CaSnxGe1−xO3 (x = 0.5)–SrSnO3 heterointerface, strained to LSAT (001) by an ML model of a dielectric-dependent hybrid+SOC (remark: this method failed a lab check) → conduction band offset Ec(second layer) − Ec(first layer) -0.17 eV